Machine-learning estimates, not calculations

wurtzite ZnO in P63mc, Fe on the Zn site beside Fe at a Zn site by ML-predicted HSE06 (remark: shallow levels aren't counted) -> transition level below conduction band (+1/0) 0.71 eV
hexagonal La2O3, N on O's site next to interstitial Cu by surrogate HSE06 (remark: shallow levels aren't counted) -> energy of the +2/+1 transition below the conduction band bottom 3.39 eV
fluorite CaF2, V_Ca defect and W at a site normally held by Ca on neighbouring sites by surrogate HSE06 (remark: shallow levels aren't counted) -> energy of the +1/0 transition below the conduction band bottom 8.27 eV
tetragonal SrTiO3 in I4/mcm, single W atom replacing Sr adjacent to Lu on the Ti sublattice by ML-predicted HSE06 (remark: shallow levels aren't counted) -> CBM-referenced depth of ε(0/-1) 0.08 eV
hafnon, HfSiO4, interstitial N atom adjacent to an extra Cl atom between lattice sites by ML-estimated HSE06 (remark: shallow levels aren't counted) -> +1/0 thermodynamic level below the CBM 4.9 eV
3C-SiC, O on C's site next to Sb on Si's site by ML-predicted HSE06 (remark: shallow levels aren't counted) -> +3/+2 thermodynamic level below the CBM 1.86 eV
2H-WSe2 in P63/mmc, substitutional Al on the W sublattice paired with a Si atom occupying a W site by ML-estimated HSE06 (remark: shallow levels aren't counted) -> E_C − ε(-2/-3) 0.55 eV
diamond, Pt occupying one C site and a single Ge atom replacing C side by side by ML-HSE06 (remark: shallow levels aren't counted) -> charge transition level (+2/+1) below the conduction band minimum 4.81 eV
wurtzite GaN, complex of the Ga_i defect and the N monovacancy at nearest-neighbour separation by surrogate HSE06 (remark: shallow levels aren't counted) -> transition level below conduction band (+4/+3) 2.33 eV
α-quartz SiO2, nearest-neighbour configuration of an interstitial O atom and Y occupying one Si site by ML-estimated HSE06 (remark: shallow levels aren't counted) -> 0/-1 level below the conduction band minimum 4.8 eV
monoclinic HfO2 in P21/c, extra, interstitial N atom beside a Mn atom at an interstitial site by ML-predicted HSE06 (remark: shallow levels aren't counted) -> E_C − ε(+2/+1) 3.35 eV
zinc-blende GaSb, interstitial H next to interstitial Mn by estimated HSE06 (remark: shallow levels aren't counted) -> +1/0 thermodynamic level below the CBM 0.42 eV
α-Al2O3 in R-3c, complex of calcium at an aluminum site and substitutional zinc on the aluminum sublattice by surrogate HSE06 (remark: shallow levels aren't counted) -> 0/-1 level below the conduction band minimum 6.93 eV